Values estimated by a neural network for real and hypothetical materials (not simulated directly)

| Formula | Space group | Functional | Energy separation between the two lowest conduction bands [eV] |
|---|---|---|---|
| tetragonal LuPd₂F₁₁ | #140 | ML-r²SCAN | 0.04 |
| Ba4AsPO | I4mm | ML-r2SCAN+rVV10 | 0.50 |
| orthorhombic Sr₂Ca₃Zn₂GeN₆ | #44 | ML-r²SCAN | 1.43 |
| monoclinic NaZn₂LaS₄ | #10 | ML-r²SCAN | 0.49 |
| monoclinic ThB₁₂H₁₂ | #9 | ML-r²SCAN | 0.05 |
| orthorhombic Pd₃P₄S₂ | #61 | ML-r2SCAN+rVV10 | 0.04 |
| monoclinic SrSnBr₄ | #12 | ML-r2SCAN+rVV10 | 1.01 |
| cubic Rb₂YIO₆ | #225 | ML-r²SCAN | 2.96 |
| monoclinic Rb₂AgI₃ | #15 | ML-r²SCAN | 0.93 |
| PbZn6O8 | Fm-3m | ML-r²SCAN | 3.54 |
| triclinic MgBa₄(Se₂O₄)(Se₂O₅)₂(SeO₃)₂ | #1 | ML-r²SCAN | 0.13 |
| Rb3In3Se6S | P-1 | ML-r2SCAN+rVV10 | 0.33 |